Predictions of a model fitted to DFT (not calculations).

Calculations on chromium zirconium telluride (CrZr27Te26) in Amm2, no. 38 with ML-r2SCAN yield a formation energy of -1.0 eV per atom.